Output of a DFT surrogate for real and hypothetical materials (not calculations)

formula  symmetry  theory  remark  result
cobalt-phosphorus-carbon amorphous alloy (77 at.% Co, 17 at.% P and 6 at.% C)  -  ML-r2SCAN  a learned potential made the glass  energy of formation from the elements -0.01 eV/atom
hexagonal PdAuBi (0001) surface  P6₃/mmc  ML-r2SCAN+rVV10  -  specific surface energy 0.84 J m⁻²